amorphous Hf0.6N0.4O1.8 on GaN | ML-r2SCAN with hybrid band edges (remark: a learned potential made the glass; this method failed a lab check) | conduction band offset (CBO, barrier for electrons): 1.50 eV
amorphous Nb<sub>0.7</sub>Si<sub>0.3</sub>O<sub>1.41</sub>Tm<sub>0.16</sub> deposited on GaN | ML-r2SCAN with hybrid band edges (remark: a learned potential made the glass; this method failed a lab check; 4f levels left out) | conduction band offset (CBO, barrier for electrons): 1.07 eV
amorphous Zn<sub>0.7</sub>Sc<sub>0.3</sub>O<sub>1.15</sub> deposited on GaN | ML-r2SCAN with hybrid band edges (remark: a learned potential made the glass; this method failed a lab check) | conduction band offset (CBO, barrier for electrons): 0.11 eV
amorphous P<sub>2</sub>Si<sub>2</sub>O<sub>9</sub> deposited on WS<sub>2</sub> monolayer | ML-r2SCAN with hybrid band edges (remark: a learned potential made the glass; this method failed a lab check) | conduction band offset (CBO, barrier for electrons): 2.57 eV
amorphous Zr<sub>0.7</sub>Zn<sub>0.3</sub>O<sub>1.24</sub>N<sub>0.31</sub> deposited on GaN | ML-r2SCAN with hybrid band edges (remark: a learned potential made the glass; this method failed a lab check) | conduction band offset (CBO, barrier for electrons): 0.91 eV
amorphous Ta0.8Si0.2O2.4 on Si | ML-r2SCAN with hybrid band edges (remark: a learned potential made the glass; this method failed a lab check) | conduction band offset (CBO, barrier for electrons): 0.69 eV
amorphous Mg0.9Ga0.1O1.05 on GaN | ML-r2SCAN with hybrid band edges (remark: a learned potential made the glass; this method failed a lab check) | conduction band offset (CBO, barrier for electrons): 0.80 eV
amorphous Zr0.7Nb0.3O2.15 on 4H-SiC | ML-r2SCAN with hybrid band edges (remark: a learned potential made the glass; this method failed a lab check) | conduction band offset (CBO, barrier for electrons): -0.07 eV
amorphous Si<sub>x</sub>Hf<sub>1−x</sub>O<sub>2</sub> (x = 0.8) deposited on 4H-SiC | ML-r2SCAN with hybrid band edges (remark: a learned potential made the glass; this method failed a lab check) | conduction band offset (CBO, barrier for electrons): 2.51 eV
amorphous Ti<sub>0.8</sub>Ta<sub>0.2</sub>O<sub>2.1</sub> deposited on SiGe | ML-r2SCAN with hybrid band edges (remark: a learned potential made the glass; this method failed a lab check) | conduction band offset (CBO, barrier for electrons): 0.55 eV
amorphous Be0.7Mg0.3O1 on InAlAs2 | ML-r2SCAN with hybrid band edges (remark: a learned potential made the glass; this method failed a lab check) | conduction band offset (CBO, barrier for electrons): 2.45 eV
amorphous Hf0.8Mg0.2O1.8 on monolayer MoTe2 | ML-r2SCAN with hybrid band edges (remark: a learned potential made the glass; this method failed a lab check) | conduction band offset (CBO, barrier for electrons): 2.09 eV
amorphous Hf<sub>0.7</sub>Ta<sub>0.3</sub>O<sub>1.31</sub>N<sub>0.56</sub> deposited on Si | ML-r2SCAN with hybrid band edges (remark: a learned potential made the glass; this method failed a lab check) | conduction band offset (CBO, barrier for electrons): 0.60 eV
amorphous Lu2Be2S5 on monolayer WSe2 | ML-r2SCAN with hybrid band edges (remark: a learned potential made the glass; this method failed a lab check) | conduction band offset (CBO, barrier for electrons): 1.43 eV
amorphous Al0.7Sc0.3O1.5 on Si | ML-r2SCAN with hybrid band edges (remark: a learned potential made the glass; this method failed a lab check) | conduction band offset (CBO, barrier for electrons): 1.70 eV
amorphous Ga2Sn2O7 on GaN | ML-r2SCAN with hybrid band edges (remark: a learned potential made the glass; this method failed a lab check) | conduction band offset (CBO, barrier for electrons): -0.77 eV